{"formula": "Pd4AgTe", "sg": "P2_1/m", "xc": "ML-PBEsol+SOC", "electron-phonon resistivity at 300 K [micro-ohm cm]": 25.4}